Estimates, from a fitted model

Columns: ML-estimated compression modulus [GPa]; ML-estimated Debye temperature Θ_D [K]; ML-estimated thermal conductivity [W/(m K)]; ML-estimated atomic volume [Å³ per atom]
Ba2CrReCl6, 35.7 180 0.76 26.5
Zr₀.₇Ir₀.₃S₂, 44.7 260 10.8 20.8
I₀.₇F₀.₃Br, 9.6 110 0.66 34.0
Sr12Sb7AsO7, 47.0 240 1.31 26.5
Ba₂Fe₅As₂PbO₁₅, 94 350 2.51 13.61
VPrS₄, 55 270 1.54 22.4
SnSiO₃, 27.4 360 9.8 14.83
Sn₂Ti₂GeC, 125 390 25.3 16.53
VNdSe₂O₈, 61 350 1.57 13.59
SbNbAl₂O₈, 197 670 4.28 10.79
AlSbTeO₂, 40.5 250 3.47 19.69
Ta₅Ge₃, 209 350 9.7 16.50
Zn₀.₈₃Co₀.₁₇O, 145 410 10.6 11.95
ScGaO3, 197 610 11.5 10.99
Sn₀.₉₉Bi₀.₀₁, 51 200 46.1 28.1
CsYMo3O8, 131 420 3.79 13.35
NiS₂H₂, 29.8 310 5.01 13.14
CoBr₂O₆, 23.9 250 2.49 14.70
InSr₂O₃Br, 80 320 2.52 17.77
Cs₄ZrGePb₂O₈, 37.9 200 0.65 21.8
Cs₃P₅S₁₄, 11.2 160 1.20 28.3
Rh₃Dy₂Cs₃Br₁₈, 13.6 120 0.52 32.9
Ni₀.₉₄Si₀.₀₆, 198 460 69 10.83
LiAlBr4 (P21/c), 10.7 150 0.77 30.0